Neural-network predictions for possibly hypothetical materials.

Task: estimate the ML-r²SCAN+U and HSE06 result for Na3Co(TeO3)(PO4) (P21).
Answer: static dielectric constant κ 7.8

Q: What does ML-r²SCAN+U and HSE06 give for VSb2O7 (P21)?
A: The static dielectric constant κ is 17.0.

Q: What does ML-r²SCAN give for Li2ZnGeTe2S2 (C2)?
A: The static dielectric constant κ is 9.0.

Q: What does ML-r²SCANh give for BiAlO4 (Cmmm)?
A: The static dielectric constant κ is 13.6.

Q: What does ML-r²SCAN give for Cs2CaV2O7 (P2221)?
A: The static dielectric constant κ is 8.0.

Task: estimate the ML-r²SCAN result for KHFe4O4Br2 (P1).
Answer: static dielectric constant κ 9.0

Q: What does ML-r²SCAN give for BaLaNbO5 (P63cm)?
A: The static dielectric constant κ is 21.1.

Q: What does ML-r²SCAN+D4 give for ZrO(SeO3) (Pnma)?
A: The static dielectric constant κ is 12.6.

Task: estimate the ML-r²SCAN and r²SCAN+rVV10 result for Ca5Pb5O12 (P4bm).
Answer: static dielectric constant κ 17.1

Task: estimate the ML-r²SCAN result for zinc indate (Pnma).
Answer: static dielectric constant κ 12.3

Q: What does ML-PBE0 give for LaYZnO4 (Fd-3m)?
A: The static dielectric constant κ is 19.8.

Q: What does ML-r²SCAN give for Na3CuTe2 (Ibam)?
A: The static dielectric constant κ is 9.7.